Machine-learning estimates, not calculations

At the ML-predicted r²SCAN+rVV10 level, the VIr3(110)/ZnSb(100) interface (remark: this method failed a lab check: work of separation) shows a work of separation of 3 J/m².

At the ML-predicted r²SCAN+rVV10 level, the ScPd3(110)/Ti2AlC(0001) interface shows a work of separation of 4.4 J/m².

According to ML-predicted r²SCAN+rVV10, the Sb(0001)/NiGe(001) interface has a work of separation of 1 J/m².

At the ML-predicted r²SCAN+rVV10 level, the Mn5Ge3(10-10)/t-ZrO2(100) interface (remark: this method failed a lab check: work of separation) shows a work of separation of 1.4 J/m².

At the ML-predicted r²SCAN+rVV10 level, Fm-3m NdSb(100) on Pa-3 MgTe2(100) (remark: this method failed a lab check: work of separation) shows a work of separation of 0.6 J/m².

At the ML-predicted r²SCAN+rVV10 level, the LaSn3(100)/ThN(111) interface shows a work of separation of 2.5 J/m².

According to ML-predicted r²SCAN+rVV10, the BaMoO3(111)/Ba3V2O8(0001) interface (remark: this method failed a lab check: work of separation) has a work of separation of 2.4 J/m².

At the ML-predicted r²SCAN+rVV10 level, the Rh(111)/Pt2Si(112) interface shows a work of separation of 3.8 J/m².

According to ML-predicted r²SCAN+rVV10, Ibam V6Si5(010) on Cmmm Nb5B6(010) has a work of separation of 4.2 J/m².

According to ML-predicted r²SCAN+rVV10, the CdSnAs2(110)/TaRuSb(110) interface has a work of separation of 2.2 J/m².

According to ML-predicted r²SCAN+rVV10, the Mo(100)/RuAs2(001) interface (remark: this method failed a lab check: work of separation) has a work of separation of 3.8 J/m².

According to ML-predicted r²SCAN+rVV10, the NiGe(011)/ZnGeN2(100) interface (remark: this method failed a lab check: work of separation) has a work of separation of 2.4 J/m².

According to ML-predicted r²SCAN+rVV10, Hf(0001) in contact with TiO2(101) (rutile structure) (remark: this method failed a lab check: a work of adhesion's change between two substrates) has a work of separation of 3 J/m².

At the ML-predicted r²SCAN+rVV10 level, Fm-3m HoTe(100) on F-43m LiAlSi(110) (remark: this method failed a lab check: work of separation) shows a work of separation of 1 J/m².

According to ML-predicted r²SCAN+rVV10, the MoC(11-20)/V3Sb(110) interface has a work of separation of 5.8 J/m².

According to ML-predicted r²SCAN+rVV10, the WN(10-10)/Ba2Nb5O9(001) interface has a work of separation of 2.5 J/m².

According to ML-predicted r²SCAN+rVV10, the VRh3(110)/BiO2(100) interface (remark: this method failed a lab check: work of separation) has a work of separation of 4 J/m².

According to ML-predicted r²SCAN+rVV10, P63/mmc Ti2GaN(0001) on P-3m1 Co2AlSi2(0001) has a work of separation of 4.6 J/m².

At the ML-predicted r²SCAN+rVV10 level, the PtTe2(0001)/Zr2Ni(211) interface shows a work of separation of 2.2 J/m².

According to ML-predicted r²SCAN+rVV10, R-3m KErTe2(10-14) on Pm-3m Ca3SnO(110) has a work of separation of 0.8 J/m².

At the ML-predicted r²SCAN+rVV10 level, La(001) in contact with Ga2O3(100) (β-gallia structure) (remark: this method failed a lab check: a work of adhesion's change between two substrates) shows a work of separation of 1.6 J/m².

At the ML-predicted r²SCAN+rVV10 level, P63/mmc Zn(0001) on R-3m HgIn(10-14) shows a work of separation of 1.1 J/m².

At the ML-predicted r²SCAN+rVV10 level, the Mo(111)/ScPd3(110) interface shows a work of separation of 4.3 J/m².

According to ML-predicted r²SCAN+rVV10, the PtTe(0001)/SnS(100) interface (remark: this method failed a lab check: work of separation) has a work of separation of 0.4 J/m².